Estimates, from a fitted model

# ML-estimated band gap energy [electron volts]; ML-estimated polycrystalline bulk modulus [GPa]; ML-estimated Debye temperature [K]; ML-estimated coefficient of thermal conductivity [W/m·K]
In2Cu0.99Ag0.01S3.5 is 1.43 62 250 2.48
SnMo0.43Os0.57O4 is 1.23 186 450 5.1
Ba2Ti4O9F2 is 3.20 110 450 2.06
Tl3PO3 is 2.51 26.3 150 0.90
AgIn0.69Sn0.31O2 is 2.35 129 290 4.02
La2ClCO3 is 4.29 74 300 2.41
Dy3AlS6 is 2.92 77 290 1.58
ZrCuOSe is 1.63 103 290 2.04
Ge(WO3)2 is 1.03 210 480 7.4
Eu2MoO6 is 3.16 126 370 4.20
Ag2HgGeS4 is 1.82 55 200 0.51
Ga2PbO3.88Se0.12 is 3.57 64 290 2.14
Rb2Zn3Se4 is 3.04 28.9 200 1.09
Co0.92Ge0.08As3 is 0.37 123 410 8.3
IrAs4P4 is 0.72 117 420 10.3
Eu3Ag10Ge3Se14 is 1.54 45.1 160 0.359
Sb0.15AlAs0.85 is 1.83 71 370 21.4
TlCl3 is 3.41 12.9 120 0.77
Mg2Tm1.6Al0.4S2Se3 is 2.76 58 270 1.65
Tl2GeS3 is 2.09 20.7 140 0.56
Ge0.4Sn0.6O2 is 3.93 220 610 38.9
Cr2K3O12Sb3 is 2.35 91 400 3.01
Zn0.2In0.8Sb0.9Te0.1 is 0.42 46.8 210 3.30
Ga1.72Sb0.28Te0.15 is 0.73 51 230 7.9